# ML estimates for materials that may not exist

monoclinic FeSiSe in P2_1/c, for T = 300 K
functional: ML-DFT (r2SCAN)
isotopically pure lattice thermal conductivity: 22.1 W/(m K)

amorphous Hf23.9Si7.7Al2O66.3
functional: ML-r²SCAN+rVV10
remark: a learned potential made the glass
density: 7.46 g/cm³

amorphous Hf27.3Ta5.2O67.5
functional: ML-r²SCAN with HSE06's shift
remark: a learned potential made the glass; this method failed a lab check
estimated Tauc gap: 5.04 eV

rhombohedral ordered MgTe0.0625Se0.1875S0.75 in R3m, S-on-Mg antisite defect
functional: ML-r²SCAN with HSE06 band edges
remark: further charges may be stable
transition level above valence band (0/-1): 1.45 eV